## Cu2MgSiTe4 (space group I-42m), interstitial O, in the growth that favours it most
ML-r2SCAN+rVV10 with HSE06 band edges results
remark: further charges may be stable
midgap formation energy: 2.71 eV

## BiF3(010) covered by HfC(100)
ML-r2SCAN+rVV10 results
remark: this method failed a lab check
interface separation energy: 1.05 J/m²

## BiSiSe2 (space group R-3m)
ML-r2SCAN+rVV10 results
modulus of elasticity in shear: 13.2 GPa

## Hg8ZrTi7O24 (space group R3)
ML-GW (G0W0@r2SCAN) results
predicted band gap: 2.92 eV